Surrogate-model predictions

Crystal  Symmetry  Case  Method  Result
α-Al2O3  -  Ti_Al substitution paired with a C_i interstitial  surrogate HSE06  complex binding energy, Ti_Al(0) + C_i(-1) → Ti_Al–C_i(-1) 1.68 eV
polar orthorhombic HfO2  -  extra F atom between lattice sites immediately neighbouring a single Na interstitial  ML-estimated HSE06  binding energy (positive if they attract) (F_i(-1) + Na_i(+1) → F_i–Na_i(0)) 0.5 eV
α-quartz SiO2  -  interstitial Cu next to interstitial Cu  ML-HSE06  binding energy, neutral complex from neutral partners 3.8 eV
zinc-blende GaSb  F-43m  nearest-neighbor pair of Lu replacing a Ga atom and Ge substituting for Ga  ML-predicted HSE06  pair binding energy for a Fermi level at the valence band's top 0.03 eV
baddeleyite (ZrO2)  -  first-neighbour pair formed by the Nb-on-Zr substitution and a single S atom replacing O  surrogate HSE06  binding energy (positive if they attract) (between neutral defects) 0.31 eV
wurtzite ZnO  -  F on O's site next to interstitial Cr  surrogate HSE06  energy released by the reaction F_O(+1) + Cr_i(+3) → F_O–Cr_i(+4) -1.48 eV
zinc-blende ZnSe  -  Cl_Se-O_Se pair  estimated HSE06  pair binding energy for a Fermi level at the conduction band's bottom 0.15 eV
rutile SnO2  -  nearest-neighbor pair of indium at a tin site and cadmium at a tin site  ML-predicted HSE06  fixed-charge binding energy for Cd_Sn(0) + In_Sn(-1) → Cd_Sn–In_Sn(-1) 0.41 eV